Estimates for ideal, clean interfaces

At the ML-predicted r2SCAN+rVV10 level, Fmmm Rb2P3(001) on I-42d CuAlS2(101) shows a work per unit area to separate the interface into two free surfaces of 0.4 J m⁻².

According to ML-predicted r2SCAN+rVV10, V<sub>3</sub>Si (111)/NbGe<sub>2</sub> (0001) has a work per unit area to separate the interface into two free surfaces of 3.9 J m⁻².

According to ML-predicted r2SCAN+rVV10, a film of Sr (111) on MoO<sub>3</sub> (100) (remark: this method failed a lab check: a work of adhesion's change between two substrates) has a reversible work per unit area to separate the interface into two free surfaces of 4.3 J m⁻².

At the ML-predicted r2SCAN+rVV10 level, HoS (100)/Bi<sub>2</sub>O<sub>2</sub>Te (101) (remark: this method failed a lab check: work of separation) shows a work per unit area to separate the interface into two free surfaces of 1.3 J m⁻².

At the ML-predicted r2SCAN+rVV10 level, ScSi (010)/RuAl<sub>2</sub> (001) (remark: this method failed a lab check: work of separation) shows a work per unit area to separate the interface into two free surfaces of 2.4 J m⁻².

According to ML-predicted r2SCAN+rVV10, Nb<sub>4</sub>AlC<sub>3</sub> (0001)/CdTe (100) (remark: this method failed a lab check: work of separation) has a work per unit area to separate the interface into two free surfaces of 2.1 J m⁻².

At the ML-predicted r2SCAN+rVV10 level, MgTe (10-10)/AlP (111)A shows a work per unit area to separate the interface into two free surfaces of 0.6 J m⁻².

According to ML-predicted r2SCAN+rVV10, Mo<sub>3</sub>Ge (100)/Ta<sub>5</sub>B<sub>6</sub> (010) has a work per unit area to separate the interface into two free surfaces of 4.2 J m⁻².

According to ML-predicted r2SCAN+rVV10, Ag (100)/Pd<sub>4</sub>Se (001) has a work per unit area to separate the interface into two free surfaces of 2.7 J m⁻².

At the ML-predicted r2SCAN+rVV10 level, Sc<sub>3</sub>InN (110)/Y<sub>5</sub>Ge<sub>3</sub> (10-10) shows a work per unit area to separate the interface into two free surfaces of 2.1 J m⁻².

At the ML-predicted r2SCAN+rVV10 level, Pm-3m LuPd(100) on I4/mmm NbGa3(112) shows a work per unit area to separate the interface into two free surfaces of 3 J m⁻².

According to ML-predicted r2SCAN+rVV10, Cd(0001) on YF3(001) (β-YF3 structure) (remark: this method failed a lab check: a work of adhesion's change between two substrates) has a reversible work per unit area to separate the interface into two free surfaces of 0.4 J m⁻².